Neural-network predictions for possibly hypothetical materials:

We ran ML-r2SCAN+rVV10 shifted to the HSE06 gap on C12O5I5 [P-1] and found that its birefringence at a wavelength of 589 nm is 0.91. We ran ML-r2SCAN+rVV10 shifted to the HSE06 gap on Cs2SrPaBr8 [Cmmm] and found that its birefringence at a wavelength of 589 nm is 0.032. When RbCeZnS3 [Cmcm] is calculated with ML-r2SCAN+rVV10 shifted to the HSE06 gap, the birefringence at a wavelength of 589 nm is 0.110. When NaZnPO4 [C2] is calculated with ML-r2SCAN+U shifted to the HSE06 gap, the birefringence at a wavelength of 589 nm is 0.0147. When Ba2SnO2S2 [P-1] is calculated with ML-r2SCAN+rVV10 shifted to the HSE06 gap, the birefringence at a wavelength of 589 nm is 0.164. When SrWF5 [C2/c] is calculated with ML-r2SCAN+U shifted to the HSE06 gap, the birefringence at a wavelength of 589 nm is 0.0175. We ran ML-r2SCAN+rVV10 shifted to the HSE06 gap on Ge5Se4S [Imm2] and found that its birefringence at a wavelength of 589 nm is 0.90. When H20C9N10Cl2O4F [P2/c] is calculated with ML-r2SCAN+rVV10 shifted to the HSE06 gap, the birefringence at a wavelength of 589 nm is 0.48. We ran an ML model of an independent-particle absorption spectrum (r2SCAN, shifted to HSE06's gap) on CuMg3Ir2Se2 [P-4m2] and found that its birefringence at a wavelength of 589 nm is 0.45. When IBiO3 [P21/c] is calculated with ML-r2SCAN shifted to the HSE06 gap, the birefringence at a wavelength of 589 nm is 0.201. When LiNH2SO3 [Pca21] is calculated with ML-r2SCAN shifted to the HSE06 gap, the birefringence at a wavelength of 589 nm is 0.0196. We ran ML-r2SCAN+rVV10 shifted to the HSE06 gap on C15H14N2O3 [C2/c] and found that its birefringence at a wavelength of 589 nm is 0.43. When SrCa2I6 [C2/m] is calculated with ML-r2SCAN+rVV10 shifted to the HSE06 gap, the birefringence at a wavelength of 589 nm is 0.0229. We ran ML-r2SCAN shifted to the HSE06 gap on KTaB2O6 [Pmn21] and found that its birefringence at a wavelength of 589 nm is 0.043. We ran ML-r2SCAN+rVV10 shifted to the HSE06 gap on Na2CaMgCl6 [C2/m] and found that its birefringence at a wavelength of 589 nm is 0.0073. We ran ML-r2SCAN shifted to the HSE06 gap on K4NaTi4Ag3F24 [P63/m] and found that its birefringence at a wavelength of 589 nm is 0.032. We ran ML-r2SCAN shifted to the HSE06 gap on Sr2TbRuO6 [P21/c] and found that its birefringence at a wavelength of 589 nm is 0.042. We ran ML-r2SCAN+rVV10 shifted to the HSE06 gap on Rb3Zr2Ti2Se9S2 [C2/m] and found that its birefringence at a wavelength of 589 nm is 0.87. When Al2Te2O7 [C2/c] is calculated with ML-r2SCAN shifted to the HSE06 gap, the birefringence at a wavelength of 589 nm is 0.192. We ran ML-r2SCAN+rVV10 shifted to the HSE06 gap on Rb2Y2NpS6 [C2/m] and found that its birefringence at a wavelength of 589 nm is 0.170. When SrLaCoRuO6 [Pc] is calculated with ML-r2SCAN+U shifted to the HSE06 gap, the birefringence at a wavelength of 589 nm is 0.073. We ran ML-r2SCAN shifted to the HSE06 gap on RbNaNd2SnMo4O18 [P-1] and found that its birefringence at a wavelength of 589 nm is 0.030. We ran ML-r2SCAN shifted to the HSE06 gap on Ba(GaF4)2 [C2/m] and found that its birefringence at a wavelength of 589 nm is 0.0153. When Cs2LiTlPd3Cl12 [R-3m] is calculated with ML-r2SCAN+rVV10 shifted to the HSE06 gap, the birefringence at a wavelength of 589 nm is 0.178. When TlTaTeO6 [P312] is calculated with ML-r2SCAN+U shifted to the HSE06 gap, the birefringence at a wavelength of 589 nm is 0.067. We ran ML-r2SCAN+U shifted to the HSE06 gap on HfSc2O6 [C2/m] and found that its birefringence at a wavelength of 589 nm is 0.157. We ran ML-r2SCAN shifted to the HSE06 gap on GdNiReO6 [P312] and found that its birefringence at a wavelength of 589 nm is 0.075. When Li3Ca4U2Cu3S12 [P1] is calculated with ML-r2SCAN+rVV10 shifted to the HSE06 gap, the birefringence at a wavelength of 589 nm is 0.40. When Cs2CuBr7 [I4/mmm] is calculated with ML-r2SCAN+rVV10 shifted to the HSE06 gap, the birefringence at a wavelength of 589 nm is 0.76. When Y2MoO4(SeO3)2 [P-1] is calculated with ML-r2SCAN shifted to the HSE06 gap, the birefringence at a wavelength of 589 nm is 0.124. When AgTa4O9(AsO4) [Cmcm] is calculated with ML-r2SCAN shifted to the HSE06 gap, the birefringence at a wavelength of 589 nm is 0.086. We ran ML-r2SCAN shifted to the HSE06 gap on Na2BaAl4Si4Se16 [Iba2] and found that its birefringence at a wavelength of 589 nm is 0.045.